Formula; Theory; Remark; Result
β-(AlₓGa₁₋ₓ)₂O₃ (x = 0.375)/β-Al₁.₂₅In₀.₅Ga₀.₂₅O₃ interface grown on β-Al₀.₅Ga₁.₅O₃(2̄01); an ML model of a dielectric-dependent hybrid + SOC; this method failed a lab check; ΔEv (β-Al₀.₇₅Ga₁.₂₅O₃ relative to β-Al₁.₂₅In₀.₅Ga₀.₂₅O₃) -0.3 eV
SrGeO3/Ba0.5Pb0.5TiO3 on SrTiO3(001); an ML model of a dielectric-dependent hybrid + SOC; this method failed a lab check; ΔEv (SrGeO₃ relative to Ba₀.₅Pb₀.₅TiO₃) -0.9 eV
β-(AlₓGa₁₋ₓ)₂O₃ (x = 0.25)/β-Al₀.₅In₀.₂₅Ga₁.₂₅O₃ interface grown on β-AlIn₀.₂₅Ga₀.₇₅O₃(2̄01); an ML model of a dielectric-dependent hybrid + SOC; this method failed a lab check; ΔEv (β-Al₀.₅Ga₁.₅O₃ relative to β-Al₀.₅In₀.₂₅Ga₁.₂₅O₃) -0.2 eV
Ba0.5Sr0.5Sn0.25Ge0.75O3/K0.5Na0.5NbO3 on BaSn0.25Ti0.75O3(001); an ML model of a dielectric-dependent hybrid + SOC; this method failed a lab check; ΔEv (Ba₀.₅Sr₀.₅Sn₀.₂₅Ge₀.₇₅O₃ relative to K₀.₅Na₀.₅NbO₃) 0.0 eV
β-Al₀.₅In₀.₂₅Ga₁.₂₅O₃/β-Al₁.₅In₀.₂₅Ga₀.₂₅O₃ interface grown on β-Al₁.₂₅Ga₀.₇₅O₃(010); an ML model of a dielectric-dependent hybrid + SOC; this method failed a lab check; ΔEv (β-Al₀.₅In₀.₂₅Ga₁.₂₅O₃ relative to β-Al₁.₅In₀.₂₅Ga₀.₂₅O₃) 0.3 eV
SrZr0.25Hf0.75O3/KTaO3 on PbTiO3(001); an ML model of a dielectric-dependent hybrid + SOC; this method failed a lab check; ΔEv (SrZr₀.₂₅Hf₀.₇₅O₃ relative to KTaO₃) -0.1 eV
NaTaₓSb₁₋ₓO₃ (x = 0.25)/CaSnO₃ interface grown on Ba₀.₅Pb₀.₅TiO₃(001); an ML model of a dielectric-dependent hybrid + SOC; this method failed a lab check; ΔEv (NaTa₀.₂₅Sb₀.₇₅O₃ relative to CaSnO₃) 0.2 eV
KNbO3/Sr0.5Ca0.5ZrO3 on SrTiO3(001); an ML model of a dielectric-dependent hybrid + SOC; this method failed a lab check; ΔEv (KNbO₃ relative to Sr₀.₅Ca₀.₅ZrO₃) 0.3 eV
PbGeO3/LaAl0.75Sc0.25O3 on CaZrO3(001); an ML model of a dielectric-dependent hybrid + SOC; this method failed a lab check; ΔEv (PbGeO₃ relative to LaAl₀.₇₅Sc₀.₂₅O₃) 0.8 eV
PbHfO₃/KNbO₃ interface grown on PrScO₃(001); an ML model of a dielectric-dependent hybrid + SOC; this method failed a lab check; ΔEv (PbHfO₃ relative to KNbO₃) 0.7 eV
K₀.₅Ag₀.₅Nb₀.₅Sb₀.₅O₃/BaZrO₃ interface grown on PbSnO₃(001); an ML model of a dielectric-dependent hybrid + SOC; this method failed a lab check; ΔEv (K₀.₅Ag₀.₅Nb₀.₅Sb₀.₅O₃ relative to BaZrO₃) 0.3 eV
K0.5Na0.5Ta0.5Nb0.5O3/NaSbO3 on Na0.5Ag0.5SbO3(001); an ML model of a dielectric-dependent hybrid + SOC; this method failed a lab check; ΔEv (K₀.₅Na₀.₅Ta₀.₅Nb₀.₅O₃ relative to NaSbO₃) 0.7 eV
CaHfO3/SrHf0.5Ge0.5O3 on SrTiO3(001); an ML model of a dielectric-dependent hybrid + SOC; this method failed a lab check; ΔEv (CaHfO₃ relative to SrHf₀.₅Ge₀.₅O₃) 0.2 eV
β-(AlₓGa₁₋ₓ)₂O₃ (x = 0.125)/β-Al₁.₂₅In₀.₂₅Ga₀.₅O₃ interface grown on β-Al₂O₃(010); an ML model of a dielectric-dependent hybrid + SOC; this method failed a lab check; ΔEv (β-Al₀.₂₅Ga₁.₇₅O₃ relative to β-Al₁.₂₅In₀.₂₅Ga₀.₅O₃) 0.2 eV
La0.5Bi0.5InO3/La0.5Y0.5LuO3 on LaIn0.25Y0.75O3(001); an ML model of a dielectric-dependent hybrid + SOC; this method failed a lab check; ΔEv (La₀.₅Bi₀.₅InO₃ relative to La₀.₅Y₀.₅LuO₃) 0.2 eV
BiGaO₃/NaSbO₃ interface grown on KNb₀.₇₅Sb₀.₂₅O₃(001); an ML model of a dielectric-dependent hybrid + SOC; this method failed a lab check; ΔEv (BiGaO₃ relative to NaSbO₃) 1.4 eV
KNbO₃/SrGeO₃ interface grown on La₀.₅Y₀.₅ScO₃(001); an ML model of a dielectric-dependent hybrid + SOC; this method failed a lab check; ΔEv (KNbO₃ relative to SrGeO₃) -0.2 eV
β-In0.25Ga1.75O3/β-Al0.75Ga1.25O3 on β-Al0.75In0.25GaO3(010); an ML model of a dielectric-dependent hybrid + SOC; this method failed a lab check; ΔEv (β-In₀.₂₅Ga₁.₇₅O₃ relative to β-Al₀.₇₅Ga₁.₂₅O₃) -0.1 eV
β-Al₁.₂₅In₀.₂₅Ga₀.₅O₃/β-Al₁.₂₅In₀.₅Ga₀.₂₅O₃ interface grown on β-Al₁.₂₅In₀.₂₅Ga₀.₅O₃(010); an ML model of a dielectric-dependent hybrid + SOC; this method failed a lab check; ΔEv (β-Al₁.₂₅In₀.₂₅Ga₀.₅O₃ relative to β-Al₁.₂₅In₀.₅Ga₀.₂₅O₃) 0.0 eV
β-AlₓIn₁₋ₓGaO₃ (x = 0.5)/β-Al₀.₅In₀.₂₅Ga₁.₂₅O₃ interface grown on β-Al₁.₂₅In₀.₅Ga₀.₂₅O₃(2̄01); an ML model of a dielectric-dependent hybrid + SOC; this method failed a lab check; ΔEv (β-Al₀.₅In₀.₅GaO₃ relative to β-Al₀.₅In₀.₂₅Ga₁.₂₅O₃) 0.2 eV
BaₓCa₁₋ₓHfO₃ (x = 0.5)/CaTiO₃ interface grown on Sr₀.₅Pb₀.₅Sn₀.₂₅Ti₀.₇₅O₃(001); an ML model of a dielectric-dependent hybrid + SOC; this method failed a lab check; ΔEv (Ba₀.₅Ca₀.₅HfO₃ relative to CaTiO₃) -0.5 eV
CaSnO₃/SrₓCa₁₋ₓZrO₃ (x = 0.5) interface grown on SrTiO₃(001); an ML model of a dielectric-dependent hybrid + SOC; this method failed a lab check; ΔEv (CaSnO₃ relative to Sr₀.₅Ca₀.₅ZrO₃) -0.3 eV
BaₓCa₁₋ₓZrO₃ (x = 0.5)/LaAlₓSc₁₋ₓO₃ (x = 0.25) interface grown on K₀.₅Ag₀.₅Nb₀.₇₅Sb₀.₂₅O₃(001); an ML model of a dielectric-dependent hybrid + SOC; this method failed a lab check; ΔEv (Ba₀.₅Ca₀.₅ZrO₃ relative to LaAl₀.₂₅Sc₀.₇₅O₃) -0.6 eV
BiLuO₃/LaLuₓY₁₋ₓO₃ (x = 0.75) interface grown on LaSc₀.₅In₀.₅O₃(001); an ML model of a dielectric-dependent hybrid + SOC; this method failed a lab check; ΔEv (BiLuO₃ relative to LaLu₀.₇₅Y₀.₂₅O₃) 0.6 eV
BiAl0.5Sc0.5O3/SrHfO3 on PrScO3(001); an ML model of a dielectric-dependent hybrid + SOC; this method failed a lab check; ΔEv (BiAl₀.₅Sc₀.₅O₃ relative to SrHfO₃) 1.1 eV
BiScO₃/PbSnO₃ interface grown on SrTiO₃(001); an ML model of a dielectric-dependent hybrid + SOC; this method failed a lab check; ΔEv (BiScO₃ relative to PbSnO₃) 0.4 eV
LaGa0.75Sc0.25O3/KTaO3 on KTaO3(001); an ML model of a dielectric-dependent hybrid + SOC; this method failed a lab check; ΔEv (LaGa₀.₇₅Sc₀.₂₅O₃ relative to KTaO₃) 0.1 eV
PbHfₓSn₁₋ₓO₃ (x = 0.5)/KNbO₃ interface grown on SrHfO₃(001); an ML model of a dielectric-dependent hybrid + SOC; this method failed a lab check; ΔEv (PbHf₀.₅Sn₀.₅O₃ relative to KNbO₃) 0.4 eV
PbSnO3/NaTaO3 on KNbO3(001); an ML model of a dielectric-dependent hybrid + SOC; this method failed a lab check; ΔEv (PbSnO₃ relative to NaTaO₃) 0.6 eV
BaₓSr₁₋ₓTiO₃ (x = 0.5)/BaₓPb₁₋ₓTiO₃ (x = 0.5) interface grown on SrSnO₃(001); an ML model of a dielectric-dependent hybrid + SOC; this method failed a lab check; ΔEv (Ba₀.₅Sr₀.₅TiO₃ relative to Ba₀.₅Pb₀.₅TiO₃) -0.5 eV
SrₓCa₁₋ₓSnO₃ (x = 0.5)/SrSnₓTi₁₋ₓO₃ (x = 0.5) interface grown on LaInO₃(001); an ML model of a dielectric-dependent hybrid + SOC; this method failed a lab check; ΔEv (Sr₀.₅Ca₀.₅SnO₃ relative to SrSn₀.₅Ti₀.₅O₃) -0.4 eV
β-(AlₓIn₁₋ₓ)₂O₃ (x = 0.75)/β-(AlₓGa₁₋ₓ)₂O₃ (x = 0.625) interface grown on β-Ga₂O₃(001); an ML model of a dielectric-dependent hybrid + SOC; this method failed a lab check; ΔEv (β-Al₁.₅In₀.₅O₃ relative to β-Al₁.₂₅Ga₀.₇₅O₃) -0.1 eV